ML-r²SCAN gives Mg2ZrIn5 in Pnma, #62 an interband ε2 (1.25 eV) of 50. ML-r²SCAN predicts that CsCl-type ZrIr has a permittivity at 633 nm (ε2) of 8. ML-r2SCAN shifted to the HSE06 gap predicts that Li3In2(PO4)3 in R-3 has a refractive index at long wavelengths of 1.6. ML-r²SCAN predicts that Ba3CaAg4 in P4/mmm has a resistivity times mean free path of 16 ×10⁻¹⁶ Ω m². ML-r²SCAN predicts that Sc2Ru3Te5 in Ibam, #72 has a colour CIELAB (L*) of 74. ML-r2SCAN+U gives CoPO3 in P-1, #2 a vibrational free energy (200 K) of 80 meV/atom. ML-r2SCAN + spin-orbit coupling gives C15H21RbO in P21, #4 a conduction spin splitting of 0 meV. ML-r²SCAN gives ScP5 in P21/m, #11 a highest polar longitudinal frequency of 496 cm-1. ML-r²SCAN predicts that YCo2Bi9 in C2/m, #12 has a longitudinal sound speed of 2.8 km/s. ML-r²SCAN predicts that V_Cu× in ScCu3Si2 in P6/mmm, #191 (Cu-rich regime) has a change of net moment of 0.0 μB. ML-r2SCAN+U predicts that SrMnF4 in Pnc2, #30 has an estimated least direct gap slope with log volume of -0.3 eV. ML-r2SCAN+U predicts that YMoO4 in C2, #5 has an isochoric specific heat at 298 K of 0.46 J/(g K). ML-r²SCAN predicts that Bi14MnSb in P-6m2, #187 has a states at Fermi level with spin-orbit coupling of 0.40 per eV per atom. ML-r²SCAN gives Sc3ZnRu2 in P4/mmm (remark: probably metallic, and in good metals electrons carry most of the heat) a minimum lattice thermal conductivity of 0.9 W/(m K). ML-r2SCAN+U predicts that ScFeSeO6 in P-31c, #163 (at a temperature of 300 K) has a four phonon percent of heat carrying phonons scattering of 3.0. ML-r2SCAN+rVV10 predicts that Ca2Bi3 in Immm, #71 has a mean sound speed of 1.8 km/s.